Estimated by a model fitted to DFT

Compound & Functional & Remark & Work of separation [J/m2] \\
\hline
F-43m ErAuSn(110) on Fm-3m BaO(100) & ML-estimated r²SCAN+rVV10 & - & 1.06 \\
Ca(111) on YF₃(001) & ML-estimated r²SCAN+rVV10 & this method failed a lab check: a work of adhesion's change between two substrates & 1 \\
Ir(111) on W₅Si₃(101) & ML-estimated r²SCAN+rVV10 & this method has passed no lab check, and failed one on pairs that react & 5.19 \\
R3̄m NiCl₂(0001)/F4̄3m BN(110) junction & ML-estimated r²SCAN+rVV10 & - & 0.28 \\